# Neural-network predictions for known or invented materials (not simulated directly)

amorphous Co77B18Fe5
functional: ML-DFT-r2SCAN
remark: a learned potential made the glass; the modulus is about 15% above a fully relaxed glass's
Young modulus: 174 GPa

glassy As₂₈Ga₁₁Se₂₉Te₃₂
functional: ML-r2SCAN+rVV10
remark: a learned potential made the glass
Young modulus: 20.6 GPa

amorphous Hf75Nb21Si4 oxynitride with 38% N
functional: ML-r2SCAN+rVV10
remark: a learned potential made the glass
Young modulus: 157 GPa

non-crystalline Fe₄₃Co₄₂Hf₁₅
functional: ML-DFT-r2SCAN
remark: a learned potential made the glass; the modulus is about 15% above a fully relaxed glass's
Young modulus: 145 GPa